Machine-learning estimates, not calculations

formula & case & method & migration enthalpy [eV] \\
\hline
GaSb & B_Ga–V_Ga pair in charge state -1, zinc-blende & ML-estimated r2SCAN & 2.12 \\